Surrogate-model predictions

YP(100) with a Hf₅Si₃(10-10) overlayer | ML-r²SCAN+rVV10 | work of interfacial separation: 2.35 J m-2